Output of a DFT surrogate for possibly hypothetical materials (not calculations):

When the interface between FeGe and InAs (100) is calculated with ML-DFT (r2SCAN), the interface energy is 1.43 J/m². We ran ML-r2SCAN+rVV10 on Sn4Sb3Se (space group Cmmm) and found that its predicted band gap is 0.00 eV. We ran ML-r2SCAN+rVV10 with HSE06 band edges on a cubic LiF (100)/cubic Ho2O3 (100) stack (remark: 4f levels left out) and found that its valence offset (film less substrate) is -3.44 eV. We ran ML-DFT (r2SCAN) on the (10-10) trigonal Hf4Mg2IrRh2 surface (space group P-31m) and found that its work function is 3.47 eV. When cubic Sc2TiSi (space group P23) is calculated with ML-DFT (r2SCAN), the shear modulus is 49.0 GPa. We ran ML-DFT (r2SCAN) on tetragonal CaNb5In4 (space group P4/mmm) and found that its bulk modulus is 98 GPa. When orthorhombic Ti3Co4Be7Si (space group Immm) is calculated with ML-DFT (r2SCAN), the plasma frequency is 2.65 eV. We ran ML-r2SCAN and r2SCAN+rVV10 on triclinic SrAl4ZnGeRh2Se14 (space group P-1) and found that its electronic permittivity is 8.6.